{"compound": "GaNbO₆Sr₂", "space_group": "I4/m", "system": "Fe dopant on a Nb site", "method": "ML-r²SCAN with HSE06 band edges", "remark": "further charges may be stable", "transition level above valence band (0/-1) [eV]": 1.8}
{"compound": "AgAsRb₂S₄ (010) surface", "space_group": "P1̄", "method": "ML-r²SCAN", "surface energy [J/m²]": 0.2}
{"compound": "AlCl₆LiTl₂", "space_group": "Fm3̄m", "method": "ML-r²SCAN", "mean electron mass [electron masses]": 0.5}
{"compound": "Al₂CuGaLa₈Ni", "space_group": "Pmc2₁", "system": "neutral Cu vacancy defect, Cu-rich", "method": "ML-r²SCAN", "defect formation energy [eV]": 0.7}